Machine-learning estimates for materials that may not exist (not first-principles results):

LaSc$_{2}$Zn$_{2}$ in Cmcm by ML-r2SCAN => estimated energy band gap 0.00 eV
C$_{5}$H$_{9}$Br$_{3}$O$_{2}$ in P2$_{1}$/m by ML-r2SCAN+rVV10 => estimated energy band gap 3.95 eV
Mo$_{2}$Ir$_{2}$N in P6$_{3}$/mmc by ML-r2SCAN => estimated energy band gap 0.00 eV
MoMnSi$_{2}$ in P4mm by ML-r2SCAN => estimated energy band gap 0.00 eV